Estimates, from a fitted model

# ML-estimated formation enthalpy [eV/atom]; ML-estimated modulus of elasticity [GPa]; ML-estimated room-temperature thermal conductivity [W/(m K)]; ML-estimated hardness H [GPa]
tetragonal Cs2PdI4 (space group No. 123) | -1.14 11 0.73 0.61
YAuO3 | -2.13 160 4.99 7.0
Sb2Pt5 | -0.36 120 4.90 3.17
cubic Ce3In0.9Ga0.1N0.92 (space group No. 221) | -0.97 100 2.95 4.21
orthorhombic GdMoN3 (space group No. 62) | -0.97 180 6.1 8.7
PHO3 | -1.98 41 2.66 2.81
SrSi2FeO6 | -2.95 130 3.13 8.0
ErZr2ClO5 | -3.63 150 3.19 6.5
NaBi3O5 | -1.35 57 1.37 2.87
K6Rb3Al2Cl3O15 | -1.63 39 0.93 1.70
IrCu7 | 0.02 150 67 3.68
RbHgBr2 | -1.24 16 0.472 0.288
HfIr | -0.98 160 41.5 2.93
EuMn | -0.04 45 2.76 1.14
RbZnO | -1.33 43 2.17 2.30
Nb2S5 | -0.98 73 3.04 3.67
Ca2LaFe4As5 | -0.76 100 2.29 4.06
trigonal Y2SeO2 (space group No. 164) | -3.57 160 8.0 6.1
TlCdMoF7 | -2.43 38 1.11 2.28
Mo23O6 | -0.42 230 19.1 8.0
Sc2Mo7 | -0.05 210 63 5.00
K2Hg3Se4 | -0.67 30 0.427 0.72
CsZnF3 | -2.86 58 2.01 1.90
Te2CF13 | -2.03 18 0.77 1.26